Approximate values from a learned model for possibly hypothetical materials (not calculations).

SrBe2N2 (space group No. 140), Eu substituting for Sr / ML-r2SCAN with HSE06 band edges (remark: further charges may be stable) / donor level (+/0) above Ev: 1.4 eV
CaBiF5 (space group No. 14), F vacancy / ML-HSE (remark: further charges may be stable) / donor level (+/0) above Ev: 4.5 eV